Estimated by a model fitted to DFT

At the ML-estimated r²SCAN+rVV10 level, Cu(111)/Ni$_{3}$B(010) shows a work of separation W$_{sep}$ of 4.2 J/m².
According to ML-estimated r²SCAN+rVV10, TiSb$_{2}$(101)/CuAu(101) has a work of separation W$_{sep}$ of 1.9 J/m².
According to ML-estimated r²SCAN+rVV10, TiRe(110)/NiAs(10$\bar{1}$0) has a work of separation W$_{sep}$ of 3.5 J/m².
At the ML-estimated r²SCAN+rVV10 level, P63/mmc MnTe(0001) on Cmcm CaSO4(001) shows a work of separation W$_{sep}$ of 0.2 J/m².
At the ML-estimated r²SCAN+rVV10 level, Zr$_{2}$Ni(211)/RbCl(100) (remark: this method failed a lab check: work of separation) shows a work of separation W$_{sep}$ of 0.6 J/m².
At the ML-estimated r²SCAN+rVV10 level, Pm-3m TbMg(110) on I-42d AgAlTe2(101) (remark: this method failed a lab check: work of separation) shows a work of separation W$_{sep}$ of 1.5 J/m².
According to ML-estimated r²SCAN+rVV10, Cr$_{2}$AlC(10$\bar{1}$0)/Pa(110) has a work of separation W$_{sep}$ of 3.5 J/m².
At the ML-estimated r²SCAN+rVV10 level, P6222 TaGe2(0001) on P42/mnm CoGa3(111) shows a work of separation W$_{sep}$ of 2.3 J/m².
At the ML-estimated r²SCAN+rVV10 level, Ti(0001)/SiC(110) (zinc blende structure) (remark: this method failed its lab check) shows a work of separation W$_{sep}$ of 4.7 J/m².
At the ML-estimated r²SCAN+rVV10 level, P42/mnm MoO2(100) on I4/mmm Sr3Ti2O7(001) (remark: this method failed a lab check: work of separation) shows a work of separation W$_{sep}$ of 0.9 J/m².
According to ML-estimated r²SCAN+rVV10, ZnF$_{2}$(100)/rhombohedral BaTiO$_{3}$(11$\bar{2}$0) has a work of separation W$_{sep}$ of 1.8 J/m².
According to ML-estimated r²SCAN+rVV10, R-3m Sb(0001) on P63/mmc WB2(0001) has a work of separation W$_{sep}$ of 2.3 J/m².